Rough figures, taken from calculations and perturbed at random

C [Fd-3m], B in interstitial configuration in charge state +1, diamond-cubic by approximate r2SCAN → hopping barrier for long-range diffusion (in all three dimensions) 0.72 eV
InGaZnO4, La on interstitial sites, q = +3, ordered crystalline by approximate HSE06 (remark: In r2SCAN another form that isn't compact lies up to 0.5 eV below the one that the barrier counts from) → migration barrier (along [0 1 0]) 2.49 eV